Machine-learning estimates, not calculations

compound; method; remark; work of separation W_sep [J/m²]
tetragonal NbPd3(001) on a hexagonal WS2(0001) substrate; ML-estimated r²SCAN+rVV10; this method failed a lab check: work of separation; 1.21
tetragonal NbIr(100) on a cubic ZnSe(100) substrate; ML-estimated r²SCAN+rVV10; this method failed a lab check: work of separation; 2.35
hexagonal LaCu2(0001) on a tetragonal NbIr(101) substrate; ML-estimated r²SCAN+rVV10; -; 3.25
R-3c GaF3(0001) on P63/mmc LaSeF(0001); ML-estimated r²SCAN+rVV10; -; 1.49
trigonal Ni2In3(10-10) on a tetragonal ZrO2(100) substrate; ML-estimated r²SCAN+rVV10; this method failed a lab check: work of separation; 1.17
P-4m2 InGaP2(112) [zincblende (110)] on P-4m2 InGaSb2(100) [zincblende (110)]; ML-estimated r²SCAN+rVV10; -; 0.71
cubic BaZrO3(100) on an orthorhombic Ag2SO4(001) substrate; ML-estimated r²SCAN+rVV10; -; 1.09
rhombohedral Ti5Al2C3(0001) on an orthorhombic Rb2S3(110) substrate; ML-estimated r²SCAN+rVV10; this method failed a lab check: work of separation; 1.95
cubic LaS(100) on a cubic FeCo(110) substrate; ML-estimated r²SCAN+rVV10; -; 1.73
orthorhombic ZrSi(001) on an orthorhombic BaBr2(101) substrate; ML-estimated r²SCAN+rVV10; this method failed a lab check: work of separation; 0.83
hexagonal BaAgSb(10-12) on a tetragonal K2PtCl4(111) substrate; ML-estimated r²SCAN+rVV10; -; 0.57
hexagonal ZrNi3(0001) on an orthorhombic SrSn(010) substrate; ML-estimated r²SCAN+rVV10; -; 1.75
Ce(111)/Mo-terminated Mo2B(001) stack; ML-estimated r²SCAN+rVV10; this method has passed no lab check, and failed one on pairs that react; 3.69
tetragonal NbP(101) on a monoclinic TiO(201) substrate; ML-estimated r²SCAN+rVV10; -; 2.75
cubic LaCd(110) on an InSe(0001) [P-6m2] substrate; ML-estimated r²SCAN+rVV10; this method failed a lab check: work of separation; 1.14
cubic LuPd(110) on an orthorhombic FeP2(001) substrate; ML-estimated r²SCAN+rVV10; this method failed a lab check: work of separation; 3.32
hexagonal Mo2GaC(10-12) on an orthorhombic VB(010) substrate; ML-estimated r²SCAN+rVV10; -; 5.3
AgMg(110) on NaCl(001) (rock salt structure); ML-estimated r²SCAN+rVV10; this method failed a lab check: a work of adhesion's change between two substrates; 0.32
TiN(001)/NiSi(011) stack; ML-estimated r²SCAN+rVV10; this method has passed no lab check, and failed one on pairs that react; 1.74
Pnma FeB(210) on I4/mmm Ba2ZnN2(001); ML-estimated r²SCAN+rVV10; this method failed a lab check: work of separation; 1
P63/mmc Pm(0001) on Fm-3m Cs2GeF6(111); ML-estimated r²SCAN+rVV10; this method failed a lab check: work of separation; 0.67
Pm-3m TmAu(110) on I4/mmm TiH2(101); ML-estimated r²SCAN+rVV10; -; 1.9
P63/mmc Nb2GaC(0001) on Cmcm ScGe2(010); ML-estimated r²SCAN+rVV10; -; 4.53
Ce(111)/baddeleyite-type ZrO2(111) stack; ML-estimated r²SCAN+rVV10; this method failed a lab check: a work of adhesion's change between two substrates; 1.78